Machine-learning estimates, not calculations

LiGa(111)/TaB2(10-11) interface by estimated r2SCAN+rVV10 -> work of separation per unit area 1.52 J m⁻²
Ta(100)/Pt2Ge(10-10) interface by estimated r2SCAN+rVV10 -> work of separation per unit area 4.99 J m⁻²
LaRu2(110)/cubic CdSe(110) interface by estimated r2SCAN+rVV10 (remark: this method failed a lab check: work of separation) -> work of separation per unit area 1.75 J m⁻²
tetragonal PbTiO3(210)/AgAlTe2(110) interface by estimated r2SCAN+rVV10 -> work of separation per unit area 1.03 J m⁻²
HfS3(001)/AlSb(110) interface by estimated r2SCAN+rVV10 -> work of separation per unit area 0.37 J m⁻²
Au(001) bonded to LaPO4(001) by estimated r2SCAN+rVV10 (remark: this method failed a lab check: a work of adhesion's change between two substrates) -> interface separation energy 0.67 J m⁻²
Ir2P(111)/ZrAl3(001) interface by estimated r2SCAN+rVV10 -> work of separation per unit area 3.98 J m⁻²
BiTi8O7(010)/TaMoN(001) interface by estimated r2SCAN+rVV10 -> work of separation per unit area 1.99 J m⁻²
CuInO2(01-12)/TiS2(0001) interface by estimated r2SCAN+rVV10 -> work of separation per unit area 0.68 J m⁻²
P-3m1 PtTe2(0001) on Pm-3m HoTl(111) by estimated r2SCAN+rVV10 -> work of separation per unit area 1.68 J m⁻²
NiSi2(111)/ZrTe(11-20) interface by estimated r2SCAN+rVV10 -> work of separation per unit area 1.91 J m⁻²
Rb2PtS2(011)/InGaN2(100) [wurtzite (11-20)] interface by estimated r2SCAN+rVV10 -> work of separation per unit area 0.62 J m⁻²
TiRu(110)/BaMg2P2(0001) interface by estimated r2SCAN+rVV10 (remark: this method failed a lab check: work of separation) -> work of separation per unit area 1.84 J m⁻²
Co(0001) bonded to ZnO(10−10) by estimated r2SCAN+rVV10 (remark: this method failed a lab check: a work of adhesion's change between two substrates) -> interface separation energy 1.76 J m⁻²
ZnAl2O4(100)/c-BN(100) interface by estimated r2SCAN+rVV10 -> work of separation per unit area 3.49 J m⁻²
C2/m Nb6C5(110) on R-3m RbHoS2(0001) by estimated r2SCAN+rVV10 (remark: this method failed a lab check: work of separation) -> work of separation per unit area 0.62 J m⁻²
Zr(10-11)/ZnIn2Se4(001) interface by estimated r2SCAN+rVV10 (remark: this method failed a lab check: work of separation) -> work of separation per unit area 3 J m⁻²
Rh(111) on YB-ended YB2(11−21) (aluminium diboride structure) by estimated r2SCAN+rVV10 (remark: this method has passed no lab check, and failed one on pairs that react) -> interface separation energy 4.77 J m⁻²
Zr(0001) on GeO2(110) (rutile structure) by estimated r2SCAN+rVV10 (remark: this method failed a lab check: a work of adhesion's change between two substrates) -> interface separation energy 3.15 J m⁻²
Sc(0001) bonded to Ti2N(101) by estimated r2SCAN+rVV10 (remark: this method has passed no lab check, and failed one on pairs that react) -> interface separation energy 3.04 J m⁻²
Pm-3m ThRh3(111) on P-3m1 Ba5Nb4O15(0001) by estimated r2SCAN+rVV10 (remark: this method failed a lab check: work of separation) -> work of separation per unit area 1.47 J m⁻²
Ag2SO4(001)/CuInSe2(103) interface by estimated r2SCAN+rVV10 -> work of separation per unit area 0.92 J m⁻²
BaMoO3(100)/LiCl(100) interface by estimated r2SCAN+rVV10 (remark: this method failed a lab check: work of separation) -> work of separation per unit area 0.74 J m⁻²
TiIr3(111)/ScRh3(111) interface by estimated r2SCAN+rVV10 -> work of separation per unit area 5.38 J m⁻²